Estimated by a model fitted to DFT

| Compound | Theory | Remark | Ideal work of separation (W<sub>sep</sub>) [J/m^2] |
|---|---|---|---|
| Sr<sub>2</sub>Sn(100)/SrCaSi(001) interface | ML-predicted r²SCAN+rVV10 | - | 0.81 |
| Si<sub>2</sub>N<sub>2</sub>O(010)/B(10-11) interface | ML-predicted r²SCAN+rVV10 | - | 4.07 |
| ZrAl<sub>3</sub>(001)/Rb<sub>2</sub>Se(111) interface | ML-predicted r²SCAN+rVV10 | this method failed a lab check: work of separation | 0.29 |
| Fm-3m Co(110) on Fm-3m LaS(100) | ML-predicted r²SCAN+rVV10 | - | 1.95 |